{"compound": "SrPt2ZnGa2", "space_group": "P-3m1", "method": "ML-r2SCAN", "plasma frequency [eV]": 5.92}
{"compound": "La6CoRuAs2", "space_group": "Fm-3m", "method": "ML-r2SCAN", "plasma frequency [eV]": 3.19}
{"compound": "Pd3Pt2", "space_group": "P-1", "method": "ML-r2SCAN", "plasma frequency [eV]": 5.41}
{"compound": "Ca3Pt2Ga", "space_group": "Fd-3m", "method": "ML-r2SCAN", "plasma frequency [eV]": 2.61}
{"compound": "NpTaNi8S3", "space_group": "R3m", "method": "ML-r2SCAN+rVV10", "plasma frequency [eV]": 1.52}
{"compound": "Hf2WAl5B2", "space_group": "P4/mbm", "method": "ML-r2SCAN", "plasma frequency [eV]": 3.14}
{"compound": "LaCo4Ga", "space_group": "Cmmm", "method": "ML-r2SCAN", "plasma frequency [eV]": 3.40}
{"compound": "ZrNb3Re4Ni2", "space_group": "P6mm", "method": "ML-r2SCAN", "plasma frequency [eV]": 2.59}